Approximate values from a learned model for real and hypothetical materials (not first-principles results):

According to ML-r2SCAN meta-GGA, RuMn (C2/c) has a ħω_p of 3.09 eV.
According to ML-r²SCAN+rVV10 with HSE06 band edges, Pt(110) (Fm-3m) deposited on RuSi(110) (P2_13) (remark: this method failed a lab check) has an n-type barrier height of 0.45 eV.
According to an ML model of a learned potential, melt-quenched amorphous Ga14As39S47 (at.%) has a mass density (ρ) of 3.49 g/cm³.
At the ML-r²SCAN+rVV10 level, Mn2AlTe4 (Fd-3m) shows a B_0 of 51.7 GPa.
According to ML-r2SCAN meta-GGA, Cu as a dilute alloying solute in Mn (elemental manganese) (I-43m) has an enthalpy of dissolution of the solute from its elemental form of -0.11 eV.
At the ML-RPBE level, the (0001) surface of D019 trititanium aluminide shows a RPBE E_ad(OH) of -2.34 eV.
At the ML-r²SCAN+rVV10 level, the (001) surface of Cs2NaTlCl4 (P2/m) shows a surface formation energy of 0.23 J/m2.
According to ML-r²SCAN+rVV10, the (100) surface of Y2MoTe3O12 (Pnma) has a VBM depth below vacuum of 6.96 eV.
At the ML-r2SCAN meta-GGA level, Ca2GdBeGaO7 (P2_1/c) shows a B_0 of 135 GPa.
According to ML-DD-RSH-CAM, an O vacancy defect (v_{O}) in NiPtRh2O6 (R3) (remark: further charges may be stable) has a (+/0) defect level above the top of the valence band of 0.55 eV.
At the ML-r2SCAN meta-GGA level, the crystalline CrNi/a-HfO2 interface (remark: a learned potential made the glass) shows an unrelaxed W_sep of 2.80 J/m2.
At the ML-r²SCAN+rVV10 level, Ca4As2O (I4/mmm) shows a ΔE_f of -1.97 eV per atom.